At the ML-r²SCAN level, the O_Fe–Fe_O double antisite in ScFeO3 (R-3m) (charge: 0) shows an energy to exchange two nearby atoms of 7.1 eV.
At the ML-r²SCAN+rVV10 level, TaAs(103) with a PtAl(111) overlayer (remark: this method failed a lab check) shows a work of separation of 2.5 J/m².
According to ML-r²SCAN+rVV10 with HSE06 band edges, RuO2(101) deposited on SnSb2Te4(0001) (remark: this method failed a lab check) has an electron barrier of 0.1 eV.
At the ML-r²SCAN+U level, As2O4(OH) (C2/m) shows a hole mass of 3 m_e.
According to ML-r²SCAN+rVV10, melt-quenched amorphous silicon aluminum boron oxide (Si0.46Al0.28B0.26O1.73) (remark: a learned potential made the glass) has a density of 2.3 g/cm³.
According to ML-r²SCAN, a dilute Sb solute in Pd (Fm-3m) has a heat of solution from its element of -1.7 eV.
At the ML-r²SCAN level, ThHf4C5 (R-3m) shows a predicted band gap of 0.0 eV.
According to ML-r²SCAN+rVV10, C12H18O7 (P-1) has an energy of formation of -0.4 eV per atom.
According to ML-r²SCAN+U, HfV2As4O11 (P1) (remark: without LO-TO splitting) has a top optical phonon of 845 cm⁻¹.
At the ML-r²SCAN and r²SCAN+rVV10 level, Ba3Y3Ag3Te4S3O2 (R-3m) shows a static permittivity of 17.
According to ML-r²SCAN+rVV10, K2NaCa5GaSb6 (Ibam) has a hole mass of 1.0 m_e.
According to ML-r²SCAN, LaPdAuAl2 (P4/nmm) has a plasma frequency of 4.4 eV.
According to ML-r²SCAN+rVV10, BaBe2Ga2Si2Sb6 (P-1) has a mean electron mass of 0.3 electron masses.
At the ML-r²SCAN+U level, Ti2Al6V5B3O24 (P21/c) shows a predicted band gap of 0.7 eV.
According to ML-r²SCAN, Al2WN4 (P4_122) has an electronic permittivity of 8.
At the ML-r²SCAN level, CuP2O6 (P2/c) shows a bulk modulus of 41 GPa.
According to ML-r²SCAN+rVV10, BaTe(100) with a MgAg(100) overlayer (remark: this method failed a lab check) has a work of separation of 0.7 J/m².
At the ML-HSE level, a S vacancy (V_S) in CuAsS2 (Pna2_1) (remark: further charges may be stable) shows a transition level above valence band (0/-1) of 0.8 eV.
At the ML-r²SCAN level, CuScRh (Pnma) shows an energy of formation of -0.6 eV per atom.
According to ML-r²SCAN+rVV10, the Li2SO3 homobilayer (remark: this method failed a lab check) has a work of separation of 0.25 J/m².
According to ML-r²SCAN, a-Co-Ta-B (16 at.% Ta and 16 at.% B, balance Co) (remark: a learned potential made the glass) has a formation energy of 0.0 eV/atom.
According to ML-r²SCAN+U, with HSE06's ε∞, Sr3NiV12O32 (Cm) has a static permittivity of 17.
According to ML-OFR2, Na2La4Cu2Pd2Au (Amm2) has an energy of formation of -0.4 eV per atom.
According to ML-r²SCAN with HSE06's shift, melt-quenched amorphous Se-In-Ga (13 at.% In and 9 at.% Ga, balance Se) (remark: a learned potential made the glass; this method failed a lab check) has a predicted Tauc gap of 1.3 eV.